None of the values below was calculated or measured; each is a machine-learned estimate of what the named method would yield. Some random noise has been added.

In the surrogate r2SCAN description of substitutional N on the Si site at the buried interface of PtGe2-covered Si(001) (remark: an idealized interface), the segregation energy (energy change on moving the dopant from inside the semiconductor to its most stable interface site) is -2.5 eV.
Estimated interfacial segregation energy (energy at the preferred interface site, taking the semiconductor interior as zero) for a single Co interstitial at the boundary between Si(001) and a film of CaGe (remark: an idealized interface) (surrogate r2SCAN): -1.3 eV.
System: the N_Si substitutional defect at the Si(001) face beneath a layer of Ga (remark: an idealized interface); functional: surrogate r2SCAN; minimum segregation energy (interface minus semiconductor interior, at the most favourable site): about -2.1 eV.
The surrogate r2SCAN interfacial segregation energy (energy at the preferred interface site, taking the semiconductor interior as zero) for a substitutional Sn atom sitting between the SrSi film and the Ge(001) surface (remark: an idealized interface) is -0.2 eV.
In this work, the interfacial segregation energy (energy at the preferred interface site, taking the semiconductor interior as zero) for Pt at an interstitial site at the junction of Hf4CuSi4 and Si(110) (remark: an idealized interface) at the surrogate r2SCAN level is -3.32 eV.
